Estimated by a model fitted to DFT

Q: What does ML-r2SCAN+rVV10 give for Zr3Te (101)/hafnium diboride (0001)?
A: The work of separation is 5.27 J/m².

Task: estimate the ML-r2SCAN+rVV10 result for zirconium diboride (0001)/ScPd3 (100).
Answer: work of separation 4.82 J/m²

Task: estimate the ML-r2SCAN+rVV10 result for Nb3Au (111)/palladium monotelluride (0001).
Answer: work of separation 3.66 J/m²

Task: estimate the ML-r2SCAN+rVV10 result for niobium digermanide (10-10)/β-Co (110).
Answer: work of separation 4.04 J/m²

Q: What does ML-r2SCAN+rVV10 give for aluminum diboride (10-12)/Mn5Ge3 (10-10)?
A: The work of separation is 2.38 J/m².

Task: estimate the ML-r2SCAN+rVV10 result for dimolybdenum boride (101)/thorium mononitride (100).
Answer: work of separation 3.27 J/m²

Q: What does ML-r2SCAN+rVV10 give for Ag3Sn (001)/indium germanate (111) (remark: this method failed a lab check: work of separation)?
A: The work of separation is 1.01 J/m².

Q: What does ML-r2SCAN+rVV10 give for Si3Ge (112) [diamond structure (110)]/copper indium sulfide (110)?
A: The work of separation is 2.02 J/m².

Task: estimate the ML-r2SCAN+rVV10 result for pentavanadium trisilicide (110)/trivanadium silicide (110).
Answer: work of separation 5.74 J/m²

Q: What does ML-r2SCAN+rVV10 give for Pm-3n V3Ge(100) on P63/mmc Tl(0001)?
A: The work of separation is 1.75 J/m².

Task: estimate the ML-r2SCAN+rVV10 result for MgPd (110)/Zr2Ni (101).
Answer: work of separation 2.81 J/m²

Task: estimate the ML-r2SCAN+rVV10 result for F-43m ScPdSb(110) on Fm-3m SrS(100).
Answer: work of separation 0.81 J/m²